tetragonal Na2MgGeS4 [I-4, tetragonal] by ML-HSE06 hybrid DFT (remark: without LO-TO splitting) -> highest phonon wavenumber at q = 0 (without LO–TO splitting) 400 cm^-1
LiMg5Bi4 [P-3m1] by ML-r2SCAN+rVV10 (remark: without LO-TO splitting) -> highest phonon wavenumber at q = 0 (without LO–TO splitting) 262 cm^-1
monoclinic Rb2NdAsS5 [P21/c, monoclinic] by ML-r2SCAN meta-GGA (remark: without LO-TO splitting) -> highest phonon wavenumber at q = 0 (without LO–TO splitting) 438 cm^-1
tetragonal neodymium zinc oxide Nd4Zn3O8 [I4/mmm, tetragonal] by ML-r2SCAN+U (remark: without LO-TO splitting) -> highest phonon wavenumber at q = 0 (without LO–TO splitting) 549 cm^-1